Surrogate-model predictions

Crystal; Functional; Work of separation [J/m²]
R-3m B13C2(01-12) on Pnnm CuSe2(010); ML-estimated r2SCAN+rVV10; 2.26